README: all listed values are machine-learned estimates of what the stated method would give and should not be cited as calculations or measurements. Some random noise has been added.

Density functional theory with ML-predicted HSE06 puts the binding energy for GaAs (F-43m) containing Mg at a site normally held by Ga and Bi occupying one Ga site as nearest neighbours (remark: all defects neutral) at about 2.0 eV.
Next is the nearest-neighbour configuration of a single Zn atom replacing Zr and an interstitial Mo atom in zircon, ZrSiO4, where ML-predicted HSE06 puts the neutral-state binding energy at about 6.9 eV.
The ML-predicted HSE06 association energy (energy released on pairing, with all species neutral) for N at an interstitial site directly beside a vacant Sr site in SrTiO3 (I4/mcm) is 1.41 eV.
According to ML-predicted HSE06, the pairwise binding energy for the nearest-neighbour pair of a single vanadium interstitial and the O_i defect in bulk 2H-WSe2 (remark: all defects neutral) equals 2.28 eV.
Density functional theory with ML-predicted HSE06 puts the pair binding energy (energy of the isolated neutral defects minus that of the neutral pair) for the Nb_Hf substitutional defect adjacent to interstitial Au in monoclinic HfO2 at 3.3 eV.
Estimated neutral-state binding energy for the 1NN complex of Al on the Mo sublattice with a single Na adatom in monolayer MoS2 (ML-predicted HSE06): 1.99 eV.
For the binding energy (energy released when two neutral defects form a neutral pair) for a defect pair in Sc2O3 with one F atom in place of a host O atom next to the V_Sc defect, the ML-predicted HSE06 value is about 5.0 eV.
In the case of zircon, ZrSiO4 containing an empty Zr lattice site and W substituting for Zr as nearest neighbours, the neutral binding energy (referenced to the two isolated neutral defects, positive if pairing is favoured) from ML-predicted HSE06 is about 3.8 eV.
If ML-predicted HSE06 is used for CdTe (F-43m) with a vacancy left by a missing Cd atom sitting right next to a single Bi atom replacing Te, the resulting pair dissociation energy (energy needed to split the neutral pair into isolated neutral defects) is about 0.46 eV.
The table lists the ML-predicted HSE06 binding energy (separated minus paired, all defects neutral) for substitutional F on the S site and As substituting for Mo on neighbouring sites in monolayer MoS2 as 2.3 eV.
For zinc-blende ZnS containing the Sc interstitial and substitutional Sb on the Zn site as nearest neighbours, the ML-predicted HSE06 pairing energy (isolated neutral defects minus neutral pair, positive if bound) is 2.44 eV.
